ML estimates for materials that may not exist (not simulated directly):

We ran ML-r2SCAN+rVV10 on monoclinic ZrTe₃ (001)/bcc W (100) (remark: this method failed a lab check) and found that its interfacial work of separation is 2.45 J m⁻². We ran ML-r2SCAN+rVV10 on cubic GaP (111)B/cubic VN (100) (remark: this method failed a lab check) and found that its interfacial work of separation is 1.28 J m⁻². When tetragonal SnF₄ (001)/rhombohedral ZnSnF₆ (011̄2) is calculated with ML-r2SCAN+rVV10 (remark: this method failed a lab check), the interfacial work of separation is 0.48 J m⁻². We ran ML-r2SCAN+rVV10 on I4/mmm In(110) on C2/m Ta2Te3(20-1) (remark: this method failed a lab check) and found that its interfacial work of separation is 0.50 J m⁻². We ran ML-r2SCAN+rVV10 on fcc Au (111)/tetragonal AlInP₂ (100) [zincblende (110)] (remark: this method failed a lab check) and found that its interfacial work of separation is 1.52 J m⁻². We ran ML-r2SCAN+rVV10 on tetragonal Co₂B (101)/cubic Y₂Ti₂O₇ (110) (remark: this method failed a lab check) and found that its interfacial work of separation is 1.31 J m⁻². When trigonal Co₂AlSi₂ (112̄0)/bcc Ta (110) is calculated with ML-r2SCAN+rVV10 (remark: this method failed a lab check), the interfacial work of separation is 4.45 J m⁻². We ran ML-r2SCAN+rVV10 on body-centered tetragonal In (101)/ZrSi2-type HfGe₂ (010), fit 3 (remark: this method failed a lab check) and found that its interfacial work of separation is 1.81 J m⁻². We ran ML-r2SCAN+rVV10 on orthorhombic Ti₉Se₂ (010)/orthorhombic Si₂N₂O (100), fit 2 (remark: this method failed a lab check) and found that its interfacial work of separation is 3.28 J m⁻². When fcc Al (111)/chalcopyrite CuBS₂ (103) is calculated with ML-r2SCAN+rVV10 (remark: this method failed a lab check), the interfacial work of separation is 1.05 J m⁻². We ran ML-r2SCAN+rVV10 on tetragonal TiAl₃ (001)/tetragonal Ca₄As₂O (001) (remark: this method failed a lab check) and found that its interfacial work of separation is 1.23 J m⁻². We ran ML-r2SCAN+rVV10 on fcc Cu (111)/trigonal IrGe₄ (0001) (remark: this method failed a lab check) and found that its interfacial work of separation is 2.69 J m⁻².